{"formula": "triclinic YAgSnSe₃", "sg": "P1̄", "xc": "ML-r2SCAN+rVV10", "average electron effective mass [m_0]": 0.51}
{"formula": "Na2Li3Ta2Nb3N10", "sg": "Cm", "xc": "ML-r2SCAN meta-GGA", "average electron effective mass [m_0]": 0.67}
{"formula": "KIn9As8Te2", "sg": "I-4m2", "xc": "ML-r2SCAN+rVV10", "average electron effective mass [m_0]": 0.059}
{"formula": "cubic potassium tetrafluoroborate (KBF₄)", "sg": "Ia3̄d", "xc": "ML-r2SCAN meta-GGA", "average electron effective mass [m_0]": 0.64}
{"formula": "rhombohedral ordered Bi₂Te₁.₅S₁.₅", "sg": "R3m", "xc": "ML-r2SCAN+rVV10", "average electron effective mass [m_0]": 0.237}
{"formula": "monoclinic Cs₂LiNiF₆", "sg": "C2/m", "xc": "ML-r2SCAN+U", "average electron effective mass [m_0]": 18.1}
{"formula": "monoclinic LiZrS₂F", "sg": "P2₁/m", "xc": "ML-r2SCAN meta-GGA", "average electron effective mass [m_0]": 0.79}
{"formula": "tetragonal Ga₂PWO₈", "sg": "I4̄m2", "xc": "ML-r2SCAN meta-GGA", "average electron effective mass [m_0]": 3.6}
{"formula": "monoclinic CoI₂Cl", "sg": "C2/m", "xc": "ML-r2SCAN+rVV10", "average electron effective mass [m_0]": 2.55}
{"formula": "triclinic lanthanum(III) telluride (La₂Te₃)", "sg": "P1̄", "xc": "ML-r2SCAN+rVV10", "average electron effective mass [m_0]": 0.70}
{"formula": "orthorhombic CsYCdS₃", "sg": "Cmcm", "xc": "ML-r2SCAN+rVV10", "average electron effective mass [m_0]": 0.64}
{"formula": "H10C4INO", "sg": "P-1", "xc": "ML-r2SCAN+rVV10", "average electron effective mass [m_0]": 2.49}
{"formula": "monoclinic Sr₂Gd₂NiMnO₈", "sg": "Cm", "xc": "ML-r2SCAN+U", "average electron effective mass [m_0]": 1.40}
{"formula": "orthorhombic Ba₂BiScS₅", "sg": "Cmc2₁", "xc": "ML-r2SCAN+rVV10", "average electron effective mass [m_0]": 0.72}
{"formula": "Li5PuO6", "sg": "C2/m", "xc": "ML-r2SCAN meta-GGA", "average electron effective mass [m_0]": 9.2}
{"formula": "triclinic Ca₂Mg(PO₄)₂·2H₂O", "sg": "P1̄", "xc": "ML-r2SCAN meta-GGA", "average electron effective mass [m_0]": 0.50}
{"formula": "rhombohedral Cs₇SrGd₂B₁₅O₃₀", "sg": "R32", "xc": "ML-r2SCAN meta-GGA", "average electron effective mass [m_0]": 0.62}
{"formula": "rhombohedral KTl₂V₃F₁₂", "sg": "R3̄m", "xc": "ML-r2SCAN+U", "average electron effective mass [m_0]": 8.5}
{"formula": "triclinic CuW₃O₈F₇", "sg": "P1̄", "xc": "ML-r2SCAN+rVV10", "average electron effective mass [m_0]": 8.3}
{"formula": "rhombohedral NiMn₂TeO₆", "sg": "R3", "xc": "ML-r2SCAN+U", "average electron effective mass [m_0]": 0.55}
{"formula": "BaCa5Te6", "sg": "C2/m", "xc": "ML-r2SCAN+rVV10", "average electron effective mass [m_0]": 0.38}
{"formula": "trigonal Ba₃CaCu₂O₆", "sg": "P3̄m1", "xc": "ML-r2SCAN meta-GGA", "average electron effective mass [m_0]": 3.0}
{"formula": "C8H13ClN4O3", "sg": "C2", "xc": "ML-r2SCAN+rVV10", "average electron effective mass [m_0]": 7.5}
{"formula": "monoclinic Be₂In₃AgBr₈", "sg": "P2₁/c", "xc": "ML-r2SCAN+rVV10", "average electron effective mass [m_0]": 0.92}